Surrogate-model predictions

[ML-predicted r2SCAN+rVV10] R-3m Y2C(0001)/P63/mmc Zr2N2S(0001) interface (remark: this method failed a lab check: work of separation): work of separation per unit area = 3.01 J m⁻²
[ML-predicted r2SCAN+rVV10] Fm-3m VN(100)/Ima2 Sr2In2O5(100) interface (remark: this method failed a lab check: work of separation): work of separation per unit area = 2.01 J m⁻²